# Approximate values from a learned model for real and hypothetical materials

Ca₂Pt₉Zn [#123] / ML-r2SCAN / bulk modulus B0: 181 GPa
Al₀.₄₃₇₅In₀.₅₆₂₅As/Zn₀.₈₁₂₅Cd₀.₁₂₅Mg₀.₀₆₂₅Te on InAs₀.₈₇₅P₀.₁₂₅(001) / ML-HSE06 + spin-orbit coupling (remark: this method failed a lab check) / valence band offset Ev(In₀.₅₆₂₅Al₀.₄₃₇₅As) − Ev(Zn₀.₈₁₂₅Cd₀.₁₂₅Mg₀.₀₆₂₅Te): -0.06 eV
Ti₅Te₄ on top of SiGe(110) / ML-r2SCAN with HSE06 band edges (remark: this method failed a lab check) / n-type SBH: 0.67 eV
rhenium monosilicide [#109] / ML-r2SCAN / bulk modulus B0: 269 GPa
amorphous Ti–Si–Sb–Se (28 at.% Ti, 29 at.% Si, 25 at.% Sb and 18 at.% Se) / ML-r2SCAN (remark: a learned potential made the glass) / static dielectric constant ε0: 20.5
Y3Al8CrTe3Pd4 [P2/m] / ML-r2SCAN+rVV10 / bulk modulus B0: 85 GPa
Ga₀.₅₆₂₅In₀.₄₃₇₅As/Al₀.₄₃₇₅Ga₀.₅₆₂₅As₀.₃₁₂₅Sb₀.₆₈₇₅ on InP(110) / ML-HSE06 + spin-orbit coupling (remark: this method failed a lab check) / conduction band offset Ec(Al₀.₄₃₇₅Ga₀.₅₆₂₅As₀.₃₁₂₅Sb₀.₆₈₇₅) − Ec(In₀.₄₃₇₅Ga₀.₅₆₂₅As): 0.90 eV
Si₂Ta₃O₁₀ [#136] / ML-r2SCAN / E_form: -2.89 eV atom⁻¹
La₄FeSb₂S₁₀ [#57], temperature: 300 / ML-r2SCAN / average LTC at 300 K excluding isotope scattering, from r2SCAN Boltzmann transport calculations: 0.89 W m⁻¹ K⁻¹
iron diselenide [#58], point defect F(Se), in the growth that favours it most / ML-r2SCAN with HSE06 band edges (remark: further charges may be stable) / defect formation energy at mid-gap: 2.37 eV
K2Ti(OH)6 [R-3] / ML-r2SCAN and r2SCAN+rVV10 / optical dielectric constant: 2.83
Y₂TiNb₂O₉ [#123] / ML-r2SCAN+U / mean linear CTE at 300 K: 7.5 ppm/K